RhGe3Sb5 [P4/m] was studied in ML-r2SCAN+rVV10, where its density equals 6.82 g/cc. Tl3CeY2S6 [C2/c] was studied in ML-r2SCAN shifted to the HSE06 gap, where its long-wavelength Δn equals 0.0251.